Surrogate-model predictions

Q: What does ML-predicted r²SCAN+rVV10 give for the Ca(001)/B-terminated W2B(001) interface (remark: this method has passed no lab check, and failed one on pairs that react)?
A: The work of separation is 2.4 J/m^2.

Q: What does ML-predicted r²SCAN+rVV10 give for rhombohedral PdCoO2(01-15)/tetragonal MgF2(110) (remark: this method failed a lab check: work of separation)?
A: The work of separation is 0.7 J/m^2.

Task: estimate the ML-predicted r²SCAN+rVV10 result for cubic ThO2(111)/cubic Bi12SiO20(110).
Answer: work of separation 0.7 J/m^2

Task: estimate the ML-predicted r²SCAN+rVV10 result for hexagonal MoP(10-11)/cubic LiI(110) (remark: this method failed a lab check: work of separation).
Answer: work of separation 0.9 J/m^2

Q: What does ML-predicted r²SCAN+rVV10 give for Cmcm ZrTe5(010) on Fm-3m Co2MnGa(111)?
A: The work of separation is 1.7 J/m^2.

Q: What does ML-predicted r²SCAN+rVV10 give for P6/mmm AlB2(10-12) on P-421m BaSe3(100) (remark: this method failed a lab check: work of separation)?
A: The work of separation is 1.6 J/m^2.

Q: What does ML-predicted r²SCAN+rVV10 give for Pm-3m CuAu3(100) on Pnma CaSnO3(010) (remark: this method failed a lab check: work of separation)?
A: The work of separation is 1.7 J/m^2.

Task: estimate the ML-predicted r²SCAN+rVV10 result for Cmcm CaTi2O4(010) on P-3m1 Hf2N2S(01-11) (remark: this method failed a lab check: work of separation).
Answer: work of separation 2.1 J/m^2

Q: What does ML-predicted r²SCAN+rVV10 give for cubic Y2C3(100)/orthorhombic CoAsS(100) (remark: this method failed a lab check: work of separation)?
A: The work of separation is 2.3 J/m^2.

Task: estimate the ML-predicted r²SCAN+rVV10 result for cubic Pb(100)/tetragonal Fe2B(001).
Answer: work of separation 2.3 J/m^2

Task: estimate the ML-predicted r²SCAN+rVV10 result for P-3m1 Sb2Te(0001) on P-62m CaAgAs(10-10) (remark: this method failed a lab check: work of separation).
Answer: work of separation 0.9 J/m^2

Task: estimate the ML-predicted r²SCAN+rVV10 result for Fm-3m Pd(100) on I4/mmm La2BiO2(103).
Answer: work of separation 2.3 J/m^2

Task: estimate the ML-predicted r²SCAN+rVV10 result for cubic Ir(100)/cubic PrHg(111).
Answer: work of separation 4.1 J/m^2

Q: What does ML-predicted r²SCAN+rVV10 give for orthorhombic IrGe(011)/cubic LiZn(111)?
A: The work of separation is 2.3 J/m^2.

Task: estimate the ML-predicted r²SCAN+rVV10 result for orthorhombic ZrGe2(010)/rhombohedral MoB2(10-14).
Answer: work of separation 2.9 J/m^2

Task: estimate the ML-predicted r²SCAN+rVV10 result for trigonal Tm2O2S(01-11)/rhombohedral Bi2Te2S(0001).
Answer: work of separation 0.3 J/m^2

Task: estimate the ML-predicted r²SCAN+rVV10 result for hexagonal Co(10-10)/cubic MgAl2O4(100) (remark: this method failed a lab check: work of separation).
Answer: work of separation 2 J/m^2

Task: estimate the ML-predicted r²SCAN+rVV10 result for R-3m RbLuS2(0001) on F-43m ZnSe(111)B.
Answer: work of separation 0.8 J/m^2

Q: What does ML-predicted r²SCAN+rVV10 give for Cmcm ScSi(010) on Pmmn RuB2(001)?
A: The work of separation is 3.6 J/m^2.

Task: estimate the ML-predicted r²SCAN+rVV10 result for rhombohedral Al2O3(0001)/cubic Mg2Sn(111).
Answer: work of separation 2.1 J/m^2

Task: estimate the ML-predicted r²SCAN+rVV10 result for the Zr(0001)/TiC(110) interface (remark: this method has passed no lab check, and failed one on pairs that react).
Answer: work of separation 5 J/m^2

Task: estimate the ML-predicted r²SCAN+rVV10 result for the AgMg(110)/TaN-terminated tungsten carbide-structured TaN(10−11) interface (remark: this method has passed no lab check, and failed one on pairs that react).
Answer: work of separation 2.4 J/m^2

Q: What does ML-predicted r²SCAN+rVV10 give for rhombohedral CuAlO2(01-12)/cubic SrO(100)?
A: The work of separation is 0.8 J/m^2.

Task: estimate the ML-predicted r²SCAN+rVV10 result for hexagonal PtSn(10-10)/cubic Ge(110) (remark: this method failed a lab check: work of separation).
Answer: work of separation 2.1 J/m^2

Task: estimate the ML-predicted r²SCAN+rVV10 result for tetragonal Co2B(110)/rhombohedral RbHoSe2(0001) (remark: this method failed a lab check: work of separation).
Answer: work of separation 0.5 J/m^2

Task: estimate the ML-predicted r²SCAN+rVV10 result for hexagonal Tc(0001)/cubic Mg2Sn(110) (remark: this method failed a lab check: work of separation).
Answer: work of separation 2.4 J/m^2

Task: estimate the ML-predicted r²SCAN+rVV10 result for cubic Au(111)/cubic NbFeSb(100) (remark: this method failed a lab check: work of separation).
Answer: work of separation 2.4 J/m^2

Task: estimate the ML-predicted r²SCAN+rVV10 result for Fm-3m DyH2(110) on P4/mmm NbRu(101).
Answer: work of separation 2.5 J/m^2

Task: estimate the ML-predicted r²SCAN+rVV10 result for tetragonal Ti5Te4(100)/cubic Sr3SnO(100).
Answer: work of separation 0.7 J/m^2

Q: What does ML-predicted r²SCAN+rVV10 give for tetragonal Ta2B(001)/triclinic Nb2Se9(001) (remark: this method failed a lab check: work of separation)?
A: The work of separation is 3.7 J/m^2.

Q: What does ML-predicted r²SCAN+rVV10 give for Fm-3m CaO(100) on C2/c BiO2(100)?
A: The work of separation is 0.5 J/m^2.

Q: What does ML-predicted r²SCAN+rVV10 give for Fm-3m Cu(111) on P63/mmc BaAgSb(0001) (remark: this method failed a lab check: work of separation)?
A: The work of separation is 0.8 J/m^2.